Estimated by a model fitted to DFT

[ML-predicted r²SCAN+rVV10] NiSi₂(111) covered by Hf₂S(101̄2): ideal work of separation = 3.29 J m-2
[ML-predicted r²SCAN+rVV10] ThGe(100) covered by SmRh(100): ideal work of separation = 3.26 J m-2
[ML-predicted r²SCAN+rVV10] MgGeO₃(110) covered by HoHg(110) (remark: this method failed a lab check: work of separation): ideal work of separation = 1.75 J m-2
[ML-predicted r²SCAN+rVV10] LaNbO₄(110) covered by YbIn(100) (remark: this method failed a lab check: work of separation): ideal work of separation = 1.09 J m-2
[ML-predicted r²SCAN+rVV10] NbB₂(0001) covered by TmAu(111): ideal work of separation = 3.54 J m-2
[ML-predicted r²SCAN+rVV10] LaMg₃(110) covered by Nb₅Ge₃(110): ideal work of separation = 2.62 J m-2
[ML-predicted r²SCAN+rVV10] R-3m RbTmO2(0001) on C2/c Lu2SiO5(10-1): ideal work of separation = 0.4 J m-2
[ML-predicted r²SCAN+rVV10] Ca₂SnO₄(101) covered by GaBO₃(101̄1): ideal work of separation = 1.1 J m-2